{"compound": "Ti4BC3", "space_group": "Cmcm", "system": "(101) surface", "method": "ML-r2SCAN meta-GGA", "work function φ [eV]": 4.15}
{"compound": "CuRbTeS3", "space_group": "P21/c", "system": "H(i) center", "method": "an ML model of the study of a defect (r2SCAN+rVV10, against HSE06's band edges)", "remark": "further charges may be stable", "defect formation energy (DFE) with E_F at the center of the band gap, under defect-favoring growth conditions [eV]": 1.29}
{"compound": "Cr(O2)F", "space_group": "Pmn21", "method": "ML-r2SCAN meta-GGA", "conduction-band effective mass [m₀]": 2.28}
{"compound": "SrCaCdP2", "space_group": "Cmc21", "system": "Li on Cd's site", "method": "an ML model of the study of a defect (r2SCAN, against HSE06's band edges)", "remark": "further charges may be stable", "defect formation energy (DFE) with E_F at the center of the band gap, under defect-favoring growth conditions [eV]": 0.05}
{"compound": "Cr3Ge contact on N-terminated diamond (001)", "method": "ML-r2SCAN meta-GGA", "interface energy [J/m2]": 3.40}
{"compound": "Ga10Ra3O17Br2", "space_group": "C2/c", "method": "ML-r2SCAN meta-GGA", "effective mass of a hole (m*_h) [m₀]": 7.6}
{"compound": "β-Ga2O3/β-Al1.5Ga0.5O3 on β-Al0.75In0.5Ga0.75O3(010)", "method": "an ML model of a dielectric-dependent hybrid with spin–orbit coupling", "remark": "this method failed a lab check", "valence band step from the second layer to the first layer [eV]": 0.17}
{"compound": "CuBaO2", "space_group": "Cmcm", "method": "ML-PBEsol+U", "ion-clamped dielectric constant": 5.77}
{"compound": "amorphous Ga95Sc5 oxynitride with 27% N", "method": "an ML model of a learned potential", "mass density ρ_m [g/cc]": 4.38}
{"compound": "rhodium contact on α-Ga2O3 (0001)", "method": "ML-r2SCAN meta-GGA", "interface energy [J/m2]": 2.26}
{"compound": "WCu gate on zirconia, with 2 interfacial O atoms per nm²", "method": "ML-r2SCAN meta-GGA", "remark": "a learned potential made the glass; this method failed a lab check", "Φ_m,eff [eV]": 4.21}
{"compound": "ordered GaSb0.75As0.25", "space_group": "P-43m", "system": "Va(Ga) migration, ion charge: 3, path: the easiest", "method": "ML-r2SCAN+rVV10 on a learned potential's paths", "barrier height for migration [eV]": 1.59}
{"compound": "RhGeTe", "space_group": "Pbca", "system": "N on Te's site", "method": "ML-HSE06 hybrid DFT", "remark": "further charges may be stable", "(+/0) charge transition level above the VBM [eV]": 0.18}
{"compound": "Fe2Cd2GeO7", "space_group": "P21", "method": "ML-r2SCAN+U", "formation enthalpy [eV/atom]": -1.63}
{"compound": "Pt2Ca5O9", "space_group": "P321", "system": "H(i) center", "method": "ML-r2SCAN with HSE06 band edges", "remark": "further charges may be stable", "(+/0) charge transition level above the VBM [eV]": 2.14}
{"compound": "IrNi3Fe2Gd2", "space_group": "P4/mmm", "method": "ML-r2SCAN meta-GGA", "formation enthalpy [eV/atom]": -0.28}